Surrogate-model predictions

At the ML-HSE06 level, a nearest-neighbor pair of an extra, interstitial Cr atom and an O_Si substitution in zinc-blende SiGe (an ordered alloy) (remark: shallow levels aren't counted) shows a position of the +1/0 level above the VBM of 0.33 eV.
At the ML-predicted HSE06 level, the Be_i defect adjacent to Nb on the Ga sublattice in wurtzite GaN (remark: shallow levels aren't counted) shows a ε(+2/+1) above the valence band maximum of 2.93 eV.
According to surrogate HSE06, the first-neighbour pair formed by the Cu_Ga substitutional defect and the Cl_i defect in zinc-blende GaAs (remark: shallow levels aren't counted) has a transition level above valence band (+1/0) of 0.03 eV.
At the surrogate HSE06 level, La on Hf's site next to Na on Hf's site in HfZrO4 [Pc] (an ordered alloy) (remark: shallow levels aren't counted) shows a thermodynamic charge transition level (0/-1) from the valence band of 1.01 eV.
According to surrogate HSE06, the nearest-neighbour pair of C at a site normally held by N and Re on the Al sublattice in wurtzite AlN (remark: shallow levels aren't counted) has a transition level for 0/-1 relative to the VBM of 4.18 eV.
According to ML-predicted HSE06, Mg on Sc's site next to Te on O's site in bixbyite Sc2O3 (remark: shallow levels aren't counted) has a transition level above valence band (+1/-1) of 2.34 eV.
At the surrogate HSE06 level, Sb substituting for C directly beside an interstitial Cl atom in diamond (remark: shallow levels aren't counted) shows a ε(+1/0) − E_V of 3.03 eV.
At the ML-HSE06 level, a Re_Al substitution paired with substitutional zirconium on the aluminum sublattice in α-Al2O3 (remark: shallow levels aren't counted) shows a (-1/-2) level measured from the valence band maximum of 7.25 eV.
According to ML-predicted HSE06, the Hf_Mg-Ti_Mg complex in rock-salt MgO (remark: shallow levels aren't counted) has a transition level above valence band (+2/+1) of 5.17 eV.
According to ML-estimated HSE06, C on O's site next to Si on Ti's site in rutile TiO2 [P42/mnm] (remark: shallow levels aren't counted) has a +6/+4 ionization level above the VBM of 1.98 eV.
At the ML-HSE06 level, Ba on Zr's site next to Li on Zr's site in m-ZrO2 (remark: shallow levels aren't counted) shows a transition level for -1/-3 relative to the VBM of 1.92 eV.
According to estimated HSE06, Si on O's site next to Ta on Sn's site in tetragonal rutile SnO2 (remark: shallow levels aren't counted) has a ε(+1/0) − E_V of 2.1 eV.
At the ML-estimated HSE06 level, substitutional W on the Hf sublattice paired with a missing O atom in polar orthorhombic HfO2 (remark: shallow levels aren't counted) shows a +3/+2 level relative to the VBM of 3.12 eV.
At the surrogate HSE06 level, C on the O sublattice next to the Ni interstitial in Si2N2O [Cmc21] (remark: shallow levels aren't counted) shows a ε(-1/-2) − E_V of 4.63 eV.
At the estimated HSE06 level, Ga on C's site next to S on C's site in 4H-SiC [P63mc] (remark: shallow levels aren't counted) shows a (0/-1) level measured from the valence band maximum of 3.05 eV.
At the ML-HSE06 level, a nearest-neighbor pair of substitutional Hf on the Ga sublattice and As in place of one O atom in β-Ga2O3 (remark: shallow levels aren't counted) shows a +4/+2 ionization level above the VBM of 1.3 eV.
According to ML-predicted HSE06, strontium in place of one gallium atom beside sodium replacing a gallium atom in zinc-blende GaSb (remark: shallow levels aren't counted) has a transition level above valence band (-2/-3) of 0.43 eV.
According to ML-HSE06, a nearest-neighbor pair of an O_i interstitial and Al on the Si site in α-quartz SiO2 [P3221] (remark: shallow levels aren't counted) has a +2/+1 level, VBM-referenced of 0.24 eV.
According to estimated HSE06, the nearest-neighbour configuration of one P atom in place of a host Ge atom and a single Ti atom replacing Ge in quartz-type GeO2 (remark: shallow levels aren't counted) has a location of ε(+1/-1) above the valence band edge of 5.07 eV.
According to estimated HSE06, Te on N's site next to a vacancy of N in β-Si3N4 (remark: shallow levels aren't counted) has a transition level above valence band (-1/-2) of 4.58 eV.
According to ML-predicted HSE06, the first-neighbour pair formed by one Re atom in place of a host B atom and substitutional Ti on the B site in cubic BN (remark: shallow levels aren't counted) has a (+1/0) level measured from the valence band maximum of 3.71 eV.
According to ML-estimated HSE06, a Cd_In substitution paired with a La_Ga substitution in InGaZnO4 [P2/m] (an ordered alloy) (remark: shallow levels aren't counted) has a 0/-1 level, VBM-referenced of 0.74 eV.